# Machine-learning estimates for known or invented materials (not simulated directly)

| formula | symmetry | case | theory | remark | E(0/1-) - E_VBM [eV] |
|---|---|---|---|---|---|
| Mg2SiS4 | #62 | Si antisite on the S site | ML-DD-RSH-CAM | further charges may be stable | 3.1 |
| bixbyite-type promethium oxide | - | Sr on the Pm site | ML-HSE06 | further charges may be stable; 4f levels left out | 0.6 |